Approximate values: calculated results with some random noise added.

Turning to the In0.5Ga0.5P/GaAs(001) heterojunction, the approximate r²SCAN valence band offset (In0.5Ga0.5P less GaAs) amounts to -0.2 eV.
If you need the binding energy (positive if they attract) (between neutral defects) for Mg on Hf's site next to Si on Hf's site in HfO2 (Pca21) (remark: the host may rearrange around Mg_Hf–Si_Hf(0); the host may rearrange around Mg_Hf(0)), approximate HSE gives 2.0 eV.
According to approximate HSE06 (Ansatz, unrelaxed), the shift of the electron barrier for substitutional P on Si site 7 of plane 4, with 4 Si nearest neighbors, in wide sample 5 of an amorphous Ti0.50Si0.50 contact to Si equals -0.50 eV.
The approximate HSE value of the binding energy (positive if they attract) (between neutral defects) for the C-C pair (C_Si–C_Si) in beta-Si3N4 (#176) is 0.07 eV.
As for the vacancy-S pair (V_Si–S_O) in quartz (SiO2) (#154) (remark: S_O–v_Si(-4) may not be converged), the metastable transition level below conduction band (-3/-4) with approximate HSE comes out at about 1.42 eV.
